Approximate values from a learned model for known or invented materials:

Mg₁₀Mn₅Te₁₂Se₂S (Cm, no. 8), neutral S monovacancy (VS), S-rich regime by ML-r2SCAN+rVV10 => ΔE_f 4.46 eV
amorphous Sb₁₇Te₁₂S₇₁ (at.%) by ML-r2SCAN with HSE06's shift (remark: a learned potential made the glass; this method failed a lab check) => predicted optical band gap (Tauc) 1.44 eV
SrB4O7 (Pmn21), at 300 K by ML-DFT-r2SCAN => κ_L (isotopically pure) 13.5 W/(m·K)
single-layer SnO/Pd(110) by ML-r2SCAN+rVV10 with HSE06 band edges (remark: this method failed a lab check) => electron Schottky barrier 2.19 eV
HfIrSb (Pnma, no. 62) by ML-DFT-r2SCAN => r2SCAN plasma frequency 1.31 eV
MgZn3Sn2MoO11 (P1) by ML-r2SCAN+rVV10 => heat of formation -1.97 eV per atom
fcc Zn, Al at infinite dilution by ML-DFT-r2SCAN => solution energy relative to the elemental solute 0.05 eV
ZnMoS₄ (P2/c, no. 13), vacancy-mediated Zn self-diffusion, ion charge: 2, path: the easiest by ML-HSE06 on a learned potential's paths => diffusion energy barrier 0.89 eV
BaZnSnC4O12 (Ama2) by ML-r2SCAN+rVV10 => modulus of rigidity (G) 28.8 GPa
junction between In₀.₀₆₂₅Ga₀.₉₃₇₅As₀.₃₇₅Sb₀.₆₂₅ and Al₀.₅₆₂₅Ga₀.₄₃₇₅As₀.₄₃₇₅Sb₀.₅₆₂₅ on InP(001) by ML-HSE06 with spin–orbit coupling (remark: this method failed a lab check) => ΔE_c (Al₀.₅₆₂₅Ga₀.₄₃₇₅As₀.₄₃₇₅Sb₀.₅₆₂₅ relative to In₀.₀₆₂₅Ga₀.₉₃₇₅As₀.₃₇₅Sb₀.₆₂₅) 0.51 eV
Mg₃BiAs (P6₃/mmc, no. 194) by ML-DFT-HSE06 => predicted band gap 0.69 eV
Al0.5625Ga0.4375As0.9375P0.0625/AlAs0.5P0.5 on GaAs0.75P0.25(001) by ML-HSE06 with spin–orbit coupling (remark: this method failed a lab check) => ΔE_v (Al₀.₅₆₂₅Ga₀.₄₃₇₅As₀.₉₃₇₅P₀.₀₆₂₅ relative to AlAs₀.₅P₀.₅) 0.50 eV
YAl3(BO3)3(OH)3 (P-1), H vacancy by ML-DFT-HSE06 (remark: further charges may be stable) => charge-state transition level (0/-1) referenced to the VBM 1.83 eV
junction between GaP₀.₄₃₇₅As₀.₅₆₂₅ and Ga₀.₅Al₀.₅P on Al₀.₁₈₇₅Ga₀.₈₁₂₅P(001) by ML-HSE06 with spin–orbit coupling (remark: this method failed a lab check) => ΔE_c (Al₀.₅Ga₀.₅P relative to GaAs₀.₅₆₂₅P₀.₄₃₇₅) -0.31 eV
GaAsO₄ (Cmcm, no. 63), at T = 300 K by ML-DFT-r2SCAN => κ_L (isotopically pure) 10.7 W/(m·K)
GeAl₄O₇(100) (C2/c, no. 15) by ML-DFT-r2SCAN => ionization potential 6.55 eV